{"compound": "CuPd(110) on LaGaO3(100) (orthorhombic perovskite structure)", "method": "ML-r2SCAN+rVV10 with HSE06 band edges", "n-type Schottky barrier height [eV]": 2.42}
{"compound": "Pt3Sn (111)/tantalum pentoxide (110) (B-type pentoxide type) stack", "method": "ML-r2SCAN+rVV10 with HSE06 band edges", "n-type Schottky barrier height [eV]": 2.31}
{"compound": "bismuth (0001)/Sn-ended strontium stannate (010) (orthorhombic perovskite type) stack", "method": "ML-r2SCAN+rVV10 with HSE06 band edges", "n-type Schottky barrier height [eV]": 1.00}
{"compound": "calcium (001)/indium oxide (0001) (corundum structure) stack", "method": "ML-r2SCAN+rVV10 with HSE06 band edges", "n-type Schottky barrier height [eV]": -0.74}
{"compound": "Pt3Sn(111) on Sc2O3(110) (bixbyite structure)", "method": "ML-r2SCAN+rVV10 with HSE06 band edges", "n-type Schottky barrier height [eV]": 2.87}
{"compound": "copper (001)/lead tungstate (001) (scheelite type) stack", "method": "ML-r2SCAN+rVV10 with HSE06 band edges", "n-type Schottky barrier height [eV]": 1.27}
{"compound": "Bi(0001) on Na2O(111) (antifluorite structure)", "method": "ML-r2SCAN+rVV10 with HSE06 band edges", "n-type Schottky barrier height [eV]": 2.54}
{"compound": "nickel (111)/lead fluoride (111) (fluorite type) stack", "method": "ML-r2SCAN+rVV10 with HSE06 band edges", "n-type Schottky barrier height [eV]": 2.38}
{"compound": "CuAu (101)/barium sulfate (100) (baryte type) stack", "method": "ML-r2SCAN+rVV10 with HSE06 band edges", "n-type Schottky barrier height [eV]": 3.63}
{"compound": "palladium (111)/molybdenum trioxide (100) (molybdite type) stack", "method": "ML-r2SCAN+rVV10 with HSE06 band edges", "n-type Schottky barrier height [eV]": 0.40}
{"compound": "aluminum (111)/carbon (111) (diamond structure) stack", "method": "ML-r2SCAN+rVV10 with HSE06 band edges", "n-type Schottky barrier height [eV]": 3.90}
{"compound": "ruthenium (0001)/titanium dioxide (001) (brookite structure) stack", "method": "ML-r2SCAN+rVV10 with HSE06 band edges", "n-type Schottky barrier height [eV]": 0.75}